Estimates for ideal, clean interfaces

We ran ML-r2SCAN+rVV10 on niobium(110) on a TlAsS2(001) substrate (remark: this method failed a lab check: work of separation) and found that its ideal work of separation is 3.29 J/m2. When niobium monoboride (001) on an Y5Ge3(10-10) substrate is calculated with ML-r2SCAN+rVV10, the ideal work of separation is 3.27 J/m2. When gadolinium niobate (22-1) on an AgScSe2(10-10) substrate is calculated with ML-r2SCAN+rVV10, the ideal work of separation is 1.18 J/m2. We ran ML-r2SCAN+rVV10 on Cu3Au(111) on a zirconium dodecaboride (111) substrate and found that its ideal work of separation is 3.76 J/m2.